A fitted model's guesses (not calculations):

FrCs4RbMgMnCl12 [P-1, No. 2] by ML-r2SCAN+U+rVV10 → hole mass 6 m_e
CsSc2Cl7 [P21/m, No. 11] by ML-r2SCAN+rVV10 → hole mass 5 m_e
MnCaF4 [C2/c, No. 15] by ML-r2SCAN+U → hole mass 13 m_e
GeH3Cl [Cmc21, No. 36] by ML-r2SCAN+rVV10 → hole mass 1.8 m_e
GaBr2 [Pnna, No. 52] by an ML model of a calculation of effective masses (r2SCAN on HSE06's structure, without spin-orbit coupling) → average hole effective mass 2.6 m_e
LiAg5Cl6 [C2/m, No. 12] by ML-r2SCAN meta-GGA → hole mass 1.2 m_e
C3H12Li2N6O7Te [C2/c, No. 15] by ML-r2SCAN+rVV10 → hole mass 9 m_e
Cs3Cd2SnCl9 [P2221] by ML-r2SCAN+rVV10 → hole mass 1.1 m_e
C20H20Cu5N6O14 [P-1] by ML-r2SCAN+rVV10 → hole mass 16 m_e
C26H34N2O4Se4 [P-1, No. 2] by ML-r2SCAN+rVV10 → hole mass 6 m_e
CuNbF6 [P-31c, No. 163] by ML-r2SCAN meta-GGA → hole mass 9 m_e
TlSr2YBr8 [P2/m, No. 10] by ML-r2SCAN+rVV10 → hole mass 1.5 m_e